# Approximate values from a learned model for materials that may not exist

Formula & Functional & Minimum distance across the interface d$_{min}$ [angstrom] \\
\hline
P6$_{3}$/mmc Ti$_{3}$Al(0001)/I4/mcm Mo$_{5}$Si$_{3}$(101) & ML-r²SCAN+rVV10 & 2.47 \\
Pnma LaYO$_{3}$(001)/Pm$\bar{3}$m RuAl(100), fit 3 & ML-r²SCAN+rVV10 & 2.01 \\
P6$_{3}$/mmc MnBi(10$\bar{1}$1)/Im$\bar{3}$m W(110), fit 2 & ML-r²SCAN+rVV10 & 2.64 \\
Fd$\bar{3}$m LaPt$_{2}$(110)/P6$_{3}$/mmc Hf$_{2}$S(0001) & ML-r²SCAN+rVV10 & 2.55 \\